{"formula": "SiP2", "sg": "Pbam, No. 55", "case": "tungsten dopant on a phosphorus site", "xc": "ML-DFT-HSE06", "remark": "further charges may be stable", "transition level above valence band (0/-1) [eV]": 1.46}
{"formula": "BaPdTe", "sg": "I41md, No. 109", "case": "hydrogen in an interstitial position", "xc": "ML-r2SCAN+rVV10 with HSE06 band edges", "remark": "further charges may be stable", "transition level above valence band (0/-1) [eV]": 0.26}
{"formula": "AlNbO4", "sg": "C2/m", "case": "O vacancy", "xc": "ML-DFT-HSE06", "remark": "further charges may be stable", "transition level above valence band (0/-1) [eV]": 4.60}
{"formula": "Ba2P2S6", "sg": "P21/c, No. 14", "case": "bromine dopant on a sulfur site", "xc": "ML-DFT-HSE06", "remark": "further charges may be stable", "transition level above valence band (0/-1) [eV]": 2.30}
{"formula": "Cs2Li4O3", "sg": "I4/mmm, No. 139", "case": "fluorine dopant on an oxygen site", "xc": "ML-DFT-r2SCAN", "remark": "further charges may be stable", "transition level above valence band (0/-1) [eV]": 4.06}
{"formula": "La3Cu3As4", "sg": "I-43d, No. 220", "case": "lanthanum vacancy", "xc": "ML-r2SCAN+rVV10 with HSE06 band edges", "remark": "further charges may be stable", "transition level above valence band (0/-1) [eV]": 0.02}
{"formula": "Zn4(P2S6)3", "sg": "C2/m, No. 12", "case": "fluorine dopant on a sulfur site", "xc": "ML-r2SCAN+rVV10 with HSE06 band edges", "remark": "further charges may be stable", "transition level above valence band (0/-1) [eV]": 1.57}
{"formula": "Ca(SCN)2", "sg": "C2/c", "case": "B on N's site", "xc": "ML-DFT-HSE06", "remark": "further charges may be stable", "transition level above valence band (0/-1) [eV]": 2.72}
{"formula": "ZnAl2O4", "sg": "Fd-3m, No. 227", "case": "magnesium dopant on an aluminum site", "xc": "ML-r2SCAN with HSE06 band edges", "remark": "further charges may be stable", "transition level above valence band (0/-1) [eV]": 1.18}
{"formula": "Cu2MgGeTe4", "sg": "I-42m", "case": "Al on Ge's site", "xc": "ML-DFT-HSE06", "remark": "further charges may be stable", "transition level above valence band (0/-1) [eV]": 0.04}
{"formula": "Lu3Sb5O12", "sg": "I-43m", "case": "Lu vacancy", "xc": "ML-DFT-HSE06", "remark": "further charges may be stable", "transition level above valence band (0/-1) [eV]": 0.93}
{"formula": "ZnFe2GeF10", "sg": "C2/c, No. 15", "case": "fluorine vacancy", "xc": "ML-r2SCAN with HSE06 band edges", "remark": "further charges may be stable", "transition level above valence band (0/-1) [eV]": 2.55}
{"formula": "GaTe", "sg": "P63/mmc, No. 194", "case": "arsenic dopant on a tellurium site", "xc": "ML-r2SCAN+rVV10 with HSE06 band edges", "remark": "further charges may be stable", "transition level above valence band (0/-1) [eV]": 0.01}
{"formula": "valentinite (Sb2O3)", "case": "silicon dopant on an antimony site", "xc": "ML-DFT-HSE06", "remark": "further charges may be stable", "transition level above valence band (0/-1) [eV]": 1.85}
{"formula": "Ta2SeO7", "sg": "P-3c1, No. 165", "case": "native tantalum interstitial", "xc": "ML-r2SCAN with HSE06 band edges", "remark": "further charges may be stable", "transition level above valence band (0/-1) [eV]": 3.17}
{"formula": "Li3Mg2CuSb2Te2S6", "sg": "Cm, No. 8", "case": "antimony vacancy", "xc": "ML-DFT-HSE06", "remark": "further charges may be stable", "transition level above valence band (0/-1) [eV]": 0.70}
{"formula": "Ag2ZnGeSe4", "sg": "I-4", "case": "Sr on Zn's site", "xc": "ML-r2SCAN with HSE06 band edges", "remark": "further charges may be stable", "transition level above valence band (0/-1) [eV]": 1.68}
{"formula": "Mg2SnGeN4", "sg": "Pmn21, No. 31", "case": "lithium dopant on a magnesium site", "xc": "ML-DFT-HSE06", "remark": "further charges may be stable", "transition level above valence band (0/-1) [eV]": 0.84}
{"formula": "ZnSc2O4", "sg": "Fd-3m", "case": "Zn on Sc's site", "xc": "ML-DFT-HSE06", "remark": "further charges may be stable", "transition level above valence band (0/-1) [eV]": 0.64}
{"formula": "Y3ZnAlS7", "sg": "P21/c, No. 14", "case": "manganese dopant on an aluminum site", "xc": "ML-r2SCAN with HSE06 band edges", "remark": "further charges may be stable", "transition level above valence band (0/-1) [eV]": 1.23}
{"formula": "Bi4Ge3O12", "sg": "I-43d", "case": "Sn on Bi's site", "xc": "ML-DFT-HSE06", "remark": "further charges may be stable", "transition level above valence band (0/-1) [eV]": 2.33}
{"formula": "wurtzite-kesterite Cu2ZnSiSe4", "case": "lithium dopant on a zinc site", "xc": "ML-DFT-HSE06", "remark": "further charges may be stable", "transition level above valence band (0/-1) [eV]": 0.06}
{"formula": "Zn8InGa3As4N16", "sg": "P1, No. 1", "case": "indium-on-nitrogen antisite", "xc": "ML-DFT-HSE06", "remark": "further charges may be stable", "transition level above valence band (0/-1) [eV]": 2.48}
{"formula": "Sc5Ga2Ge6N15", "sg": "Pmc21", "case": "Ti on Ga's site", "xc": "ML-r2SCAN with HSE06 band edges", "remark": "further charges may be stable", "transition level above valence band (0/-1) [eV]": 3.10}